Estimated by a model fitted to DFT

compound & method & remark & ideal work of separation (W$_{sep}$) [J/m²] \\
\hline
NbTe$_4$(100) with a PdGa(110) overlayer & surrogate r2SCAN+rVV10 & - & 1.2 \\
BaSe$_3$(100) with a SbI$_3$(01$\bar{1}$2) overlayer & surrogate r2SCAN+rVV10 & - & 0.48 \\
CoSi$_2$(110) with a Cu(111) overlayer & surrogate r2SCAN+rVV10 & - & 3.33 \\
Tb$_2$O$_2$Te(101) with an Au(111) overlayer & surrogate r2SCAN+rVV10 & this method failed a lab check: work of separation & 1.11 \\
V$_2$C(010) with a Ti$_2$GaN(0001) overlayer & surrogate r2SCAN+rVV10 & - & 4.97 \\
CoAl(110) with a Ba$_2$Nb$_5$O$_9$(001) overlayer & surrogate r2SCAN+rVV10 & - & 2 \\
RuAl(110) with a rock-salt NbN(100) overlayer & surrogate r2SCAN+rVV10 & - & 3.42 \\
UO$_3$(100) with a Ba$_2$ZnN$_2$(001) overlayer & surrogate r2SCAN+rVV10 & - & 2.58 \\